Surrogate-model predictions

formula & theory & remark & W_sep [J m-2] \\
\hline
hexagonal Mg(0001) on a rhombohedral InBO₃(101̄1) substrate & surrogate r2SCAN+rVV10 & this method failed a lab check: work of separation & 2 \\
rhombohedral Ni₃Se₂(101̄1) on a cubic LaSe(100) substrate & surrogate r2SCAN+rVV10 & - & 1.69 \\
rutile IrO₂(110) on a monoclinic Ag₂SiS₃(001) substrate & surrogate r2SCAN+rVV10 & this method failed a lab check: work of separation & 0.86 \\
NaTl-type LiGa(111) on a cubic CuCl(100) substrate & surrogate r2SCAN+rVV10 & this method failed a lab check: work of separation & 1.22 \\
tetragonal TaAs(001) on a tetragonal Ag₂BaGeS₄(001) substrate & surrogate r2SCAN+rVV10 & this method failed a lab check: work of separation & 2.44 \\
Pnma Co2Si(101) on P6/mmm VB2(10-11) & surrogate r2SCAN+rVV10 & - & 4.45 \\
Pm-3n Cr3Si(110) on Pm-3m Cu3Au(100) & surrogate r2SCAN+rVV10 & - & 4.19 \\
Cu(001) deposited on CuAl2-structured Mo₂B(101) & surrogate r2SCAN+rVV10 & this method has passed no lab check, and failed one on pairs that react & 3.73 \\
P21/m Ir4Si5(100) on F-43m NbRuSb(110) & surrogate r2SCAN+rVV10 & this method failed a lab check: work of separation & 2.82 \\
fcc Pd(111) on a tetragonal W₅Si₃(100) substrate & surrogate r2SCAN+rVV10 & - & 3.99 \\
fcc Cu(110) on a L12 ThRh₃(111) substrate & surrogate r2SCAN+rVV10 & - & 3.37 \\
B2 VTc(100) on a tetragonal PbF₄(001) substrate & surrogate r2SCAN+rVV10 & this method failed a lab check: work of separation & 6.97 \\